These calculated values have been blurred a little, so none is exact.

Note on a nearest-neighbor In$_{Zn}$–In$_{Zn}$ pair in ZnO: binding energy (positive if they attract) (between neutral defects) with approximate HSE06 hybrid DFT is about -0.28 eV.
The approximate r²SCAN+rVV10 with HSE06 band edges hole barrier from the lower sheet into the upper for a vertical PdS$_2$/MoTeSe heterostructure of monolayers (remark: this method failed a lab check: barrier for holes) is about 0.46 eV.
For the lowest energy found relative to the nearest pair (charge -1, 4.43 Å apart) of a nearest-neighbor Ti$_{Hf}$–N$_{O}$ pair in monoclinic ordered Hf$_{0.5}$Zr$_{0.5}$O$_2$ (Pc, monoclinic, chemically ordered alloy), approximate r2SCAN meta-GGA yields about -0.15 eV.
Note that the approximate r2SCAN meta-GGA segregation energy at the deepest site for C in Rh at 550 K is about -0.7 eV.
In the approximate HSE06 hybrid DFT description of Sn on Hf's site next to interstitial N in monoclinic HfO2 (P21/c), the transition level above valence band (+1/0) is 1.98 eV.
For I41/amd YVO4(110) on Fd-3m ZnRh2O4(111), the conduction offset (film less substrate) expected from approximate r²SCAN+rVV10 with HSE06 band edges is -1.31 eV.
Density functional theory with approximate HSE06 + SOC puts the hole barrier from the first layer into the second for the interface of GaSb with In$_{0.0625}$Al$_{0.8125}$Ga$_{0.125}$Sb on a (001) GaSb substrate at 0.21 eV.
With the approximate HSE06 hybrid DFT functional, the binding energy (positive if they attract) (between neutral defects) for a nearest-neighbor v$_{O}$–Sr$_{La}$ pair in hexagonal La$_2$O$_3$ works out to 4.2 eV.
Method: approximate r²SCAN with hybrid band edges; property: hole barrier; structure: a film of amorphous Y$_{0.6}$Al$_{0.4}$O$_{1.5}$ on GaN (remark: a learned potential made the glass); value: about 1.58 eV.
At the approximate r2SCAN meta-GGA level, the shift of the band offsets (In0.5Al0.5P less In0.5Ga0.5P) for Bi substituting for P at the In$_{0.5}$Al$_{0.5}$P/In$_{0.5}$Ga$_{0.5}$P(001) heterointerface (incorporated dose: 1.55x10^14 at/cm2) is 0.03 eV.
Next is Se substituting for As at the In$_{0.5}$Al$_{0.5}$As/In$_{0.5}$Ga$_{0.5}$As(001) heterointerface (incorporated dose: 0.72x10^14 at/cm2), where approximate r2SCAN meta-GGA puts the segregation energy (from the interior of In0.5Al0.5As) at -0.1 eV.
The short answer is that the approximate r²SCAN (VASP, relaxed, spin orbit: False) shift of the electron barrier for In for Si in plane 2 (site 3, with 4 Si as neighbours) at a contact of amorphous Ti0.33Si0.67 on Si, sample 4 is about 0.37 eV.
Using approximate HSE06 hybrid DFT, we find that the segregation energy (from the interior of Ge) for Cu as an interstitial at the interface of Ge on Si(001) (1.69×10¹⁴ per cm²) (remark: another sort of site lies lower) is about -0.43 eV.
